A fitted model's guesses (not calculations).

We ran ML-r²SCAN on Sr4Ir6O19 (I23) and found that its net moment is 0.001 μB/atom.
When InGeS3 (R-3) is calculated with ML-r2SCAN+rVV10, the net moment is 0.000 μB/atom.
When Mn12Sn17As7 (Amm2) is calculated with ML-r²SCAN, the net moment is 0.002 μB/atom.
When K3Cr2SbO6 (P63/mcm) is calculated with ML-r2SCAN+U, the net moment is 0.001 μB/atom.